Q: What does ML-r2SCAN give for Hg2AgTlF8 in Pmmm?
A: The plasma frequency is 0.78 eV.

Task: estimate the ML model of a learned potential result for amorphous Y-doped GeO2 (18 cation % Y).
Answer: density 3.72 g/cm³